Estimates for ideal, clean interfaces

{"formula": "Im-3m Na (100)/Fm-3m K2Te (111) junction", "xc": "ML-r²SCAN+rVV10", "remark": "this method failed a lab check: work of separation", "separation work [J m-2]": 0.23}
{"formula": "Fm-3m Rb2PtCl6 (110)/F-43m ZnSe (110) junction", "xc": "ML-r²SCAN+rVV10", "separation work [J m-2]": 0.19}